Estimated by a model fitted to DFT

Bi2Ru2O7(111) [Fd-3m] on top of Li2Se(111) [Fm-3m] by surrogate r²SCAN+rVV10 (remark: this method failed a lab check: work of separation) -> work of separation 0.68 J/m^2
PdTe(0001) [P63/mmc] on top of HfS3(001) [P21/m] by surrogate r²SCAN+rVV10 (remark: this method failed a lab check: work of separation) -> work of separation 0.6 J/m^2
Au(001) on C49-type TiSi2(001) by surrogate r²SCAN+rVV10 (remark: this method has passed no lab check, and failed one on pairs that react) -> work of separation 2.69 J/m^2
Pnma CoB(110) on Pm-3m HfRu(111) by surrogate r²SCAN+rVV10 -> work of separation 5.26 J/m^2